Formula  Space group  Functional  Formation energy [eV/atom]
Ca4 Ge3 N4 Ra2  Ccce, orthorhombic  ML-r²SCAN  -0.75